Machine-learning estimates, not calculations

Calculations on a NiSi2(110) [Fm-3m]/Sb2Te(0001) [P-3m1] stack with estimated r²SCAN+rVV10 yield a work of separation W_sep of 0.69 J/m2.
Calculations on I4/mmm WSi2(110) on Fm-3m Ca(111) with estimated r²SCAN+rVV10 yield a work of separation W_sep of 2.3 J/m2.